Estimates for ideal, clean interfaces

* P-6m2 WC(10-11) on I4/mcm Fe2B(101): surrogate r2SCAN+rVV10 interfacial work of separation 4.2 J/m²